crystal; symmetry; functional; electron-phonon resistivity at 300 K [μΩ-cm]
Zr5Sn3C; P6_3/mcm; ML-DFT (r2SCAN); 80
YAl5; P6/mmm; ML-DFT (r2SCAN); 15.0
ordered TaGe0.5Si0.5; P2_1/m; ML-DFT (r2SCAN); 27.3
Nb2VS4; C2/m; ML-DFT-PBEsol; 135
YMgAl; P-62m; ML-DFT (r2SCAN); 39.0
Li4Yb2AlSi; P-4m2; ML-DFT (r2SCAN); 26.5
YMg3Ga4Pd7; R-3m; ML-DFT-PBEsol; 17.3
Ti5C4O; Immm; ML-DFT (r2SCAN); 24.5
ScPd3B; P-3m1; ML-DFT (r2SCAN); 24.7
PdSbS; P2_13; ML-DFT (r2SCAN); 49
Hf3ZrAl2GaPt2; P-62c; ML-DFT (r2SCAN); 86
Pd3Au2; Cmcm; ML-DFT (r2SCAN); 8.8
MgTi2Ir3; P6_3/mcm; ML-DFT (r2SCAN); 31.0
Rh3Tl2S2; R-3m; ML-PBEsol + SOC; 90
V3Si4As2; P4/nmm; ML-DFT (r2SCAN); 41.1
Ca2Rh3Si5; Ibam; ML-DFT (r2SCAN); 93